# Learned estimates of DFT results for known or invented materials

ML-r²SCAN run on Si (110)/MgPd interface, with Ti segregation finished: interface energy = 0.4 J/m²